According to ML-r2SCAN+rVV10, KBr (space group Pm-3m) has a vibrational free energy at 200 K of -24.3 meV per atom.

At the ML-r2SCAN level, Rb$_2$Zn$_3$SiP$_4$ (space group C222) shows a vibrational free energy at 200 K of 10.9 meV per atom.

According to ML-r2SCAN, Sr$_2$TaN$_3$ (space group C2/c) has a vibrational free energy at 200 K of 39.2 meV per atom.

According to ML-r2SCAN+U, CaNi(CS3)2 (space group R-3) has a vibrational free energy at 200 K of 45.8 meV per atom.

According to ML-r2SCAN+U, Cd$_2$CrO$_4$Br (space group Pbcm) has a vibrational free energy at 200 K of 36.2 meV per atom.

At the ML-r2SCAN level, Sm$_7$GdZr$_4$Pb$_4$O$_{28}$ (space group Pmm2) shows a vibrational free energy at 200 K of 43.6 meV per atom.

At the ML-r2SCAN+rVV10 level, Ba$_2$Ge$_3$S$_8$ (space group C2/m) shows a vibrational free energy at 200 K of 13.6 meV per atom.

According to ML-r2SCAN+rVV10, Fr3ZnBr5 (space group I4/mcm) has a vibrational free energy at 200 K of -38.9 meV per atom.

According to ML-r2SCAN, RhSi (space group Pm$\bar{3}$m) has a vibrational free energy at 200 K of 19.9 meV per atom.

According to ML-r2SCAN+rVV10, ordered KNa$_{0.25}$Li$_{0.75}$GeF$_6$ (space group P$\bar{1}$) has a vibrational free energy at 200 K of 41.0 meV per atom.

At the ML-r2SCAN+rVV10 level, BiOBr (space group P4/nmm) shows a vibrational free energy at 200 K of 8.2 meV per atom.

At the ML-r2SCAN level, Mg$_3$AsN (space group Pm$\bar{3}$m) shows a vibrational free energy at 200 K of 40.0 meV per atom.

At the ML-r2SCAN+U level, CaHfV2O8 (space group I-4) shows a vibrational free energy at 200 K of 64.4 meV per atom.

At the ML-r2SCAN level, ScAsP$_2$ (space group P$\bar{1}$) shows a vibrational free energy at 200 K of 27.9 meV per atom.

According to ML-r2SCAN, La$_3$Cu$_4$As$_4$O$_2$ (space group I4/mmm) has a vibrational free energy at 200 K of 5.0 meV per atom.

At the ML-r2SCAN+rVV10 level, Ag4TiSe4 (space group I-42m) shows a vibrational free energy at 200 K of -14.3 meV per atom.

According to ML-r2SCAN, Ca$_2$PtGaS$_6$ (space group P2$_1$/c) has a vibrational free energy at 200 K of 19.9 meV per atom.

At the ML-r2SCAN level, LaScO3 (space group Pnma) shows a vibrational free energy at 200 K of 46.1 meV per atom.

According to ML-r2SCAN, Sc$_4$Co$_5$Sb (space group R$\bar{3}$m) has a vibrational free energy at 200 K of 18.0 meV per atom.

According to ML-r2SCAN+U, Mg3TiO8 (space group P63mc) has a vibrational free energy at 200 K of 70.4 meV per atom.

According to ML-r2SCAN, Ba$_5$Mg$_{25}$In$_8$Rh$_2$ (space group P4/mmm) has a vibrational free energy at 200 K of -1.1 meV per atom.

At the ML-r2SCAN+rVV10 level, AgSbS$_2$ (space group R$\bar{3}$) shows a vibrational free energy at 200 K of -4.0 meV per atom.

At the ML-r2SCAN level, La3CSe2 (space group C2/c) shows a vibrational free energy at 200 K of -0.5 meV per atom.

At the ML-r2SCAN+rVV10 level, Hg$_{10}$OsSe$_6$Br$_{12}$ (space group P1) shows a vibrational free energy at 200 K of -28.6 meV per atom.